Machine-learning estimates, not calculations

Compound & Theory & Remark & Interfacial work of separation [J/m^2] \\
\hline
Ru$_2$B$_3$(10$\bar{1}$0) (P6$_3$/mmc)/LaMg$_2$(110) (Fd$\bar{3}$m) junction & ML-predicted r2SCAN+rVV10 & - & 3.12 \\
Fd-3m PrPt2(100) on Fm-3m Ca(110) & ML-predicted r2SCAN+rVV10 & - & 2.46 \\
P4/nmm SrHCl(001) on I-42d AgGaS2(101) & ML-predicted r2SCAN+rVV10 & - & 0.25 \\
Mo(110) (Im$\bar{3}$m)/V$_6$C$_5$(0001) (P3$_1$12) junction & ML-predicted r2SCAN+rVV10 & - & 6.06 \\
Fm-3m Pd(110) on Fm-3m SrSe(100) & ML-predicted r2SCAN+rVV10 & this method failed a lab check: work of separation & 1.45 \\
Pm-3m CoAl(111) on R-3m RbHoO2(10-14) & ML-predicted r2SCAN+rVV10 & this method failed a lab check: work of separation & 1.5 \\
Co$_2$Si(001) (Pnma)/SnSe$_2$(0001) (P$\bar{3}$m1) junction & ML-predicted r2SCAN+rVV10 & this method failed a lab check: work of separation & 2.07 \\
P63/mmc Hf(10-11) on P63/mmc NiAs(10-11) & ML-predicted r2SCAN+rVV10 & - & 4.02 \\
Mo$_2$B(101) (CuAl2 structure) with a La(001) overlayer & ML-predicted r2SCAN+rVV10 & this method has passed no lab check, and failed one on pairs that react & 3.23 \\
TiTc(100) (Pm$\bar{3}$m)/AgCl(100) (Fm$\bar{3}$m) junction & ML-predicted r2SCAN+rVV10 & this method failed a lab check: work of separation & 2.07 \\
P6/mmm YGa2(10-11) on Pnma Sn2S3(001) & ML-predicted r2SCAN+rVV10 & this method failed a lab check: work of separation & 1.18 \\
TiRu(100) (Pm$\bar{3}$m)/HfO$_2$(100) (P4$_2$/nmc) junction & ML-predicted r2SCAN+rVV10 & this method failed a lab check: work of separation & 2.18 \\